Surrogate-model predictions

formula & space group & case & method & binding energy (positive if they attract) (Cu_Hf(0) + Si_Hf(0) → Cu_Hf–Si_Hf(0)) [eV] \\
\hline
monoclinic HfO2 & P21/c & Cu on Hf's site next to Si on Hf's site & surrogate HSE & 1.08 \\